Learned estimates of DFT results for real and hypothetical materials (not calculations)

[ML-DFT (r2SCAN)] ZrTiCu8Ge6 (space group P4/mmm): interband ε2 (3 eV) = 16
[ML-DFT (r2SCAN)] Ca2MgAg (space group P4/mmm): interband ε2 (3 eV) = 4.8
[ML-DFT (r2SCAN)] Mg3Zn2P4 (space group C2/m): interband ε2 (3 eV) = 11
[ML-DFT (r2SCAN)] As2 Nb2 Os1 (space group #128): interband ε2 (3 eV) = 19
[ML-r²SCAN+U] SrFe7Ga12 (space group Im-3): interband ε2 (3 eV) = 18
[ML-DFT (r2SCAN)] In3 Pd1 Sc4 (space group #123): interband ε2 (3 eV) = 12
[ML-DFT (r2SCAN)] Al1 Cu1 Hf1 Pd1 (space group #216): interband ε2 (3 eV) = 9
[ML-DFT (r2SCAN)] Ba5 Sr1 (space group #123): interband ε2 (3 eV) = 3.0
[ML-DFT (r2SCAN)] Ir4 Ni3 Zn2 (space group #12): interband ε2 (3 eV) = 16
[ML-DFT (r2SCAN)] Ga2 Ni9 Ta1 (space group #97): interband ε2 (3 eV) = 14
[ML-DFT (r2SCAN)] Rh2 Ti3 Zn1 (space group #123): interband ε2 (3 eV) = 15
[ML-DFT (r2SCAN)] Fe3 Ge2 Ti4 (space group #189): interband ε2 (3 eV) = 18